ML-r2SCAN+rVV10 gives RbCeThTe6 (P2/m) a predicted E_gap of 0.04 eV.
ML-DFT-r2SCAN gives YAgZn11 (C2/m) a predicted E_gap of 0.00 eV.
ML-DFT-r2SCAN predicts that Sc4Rh3Sb (R-3m) has a predicted E_gap of 0.00 eV.
ML-TASK predicts that SbReO6 (C2221) has a predicted E_gap of 2.83 eV.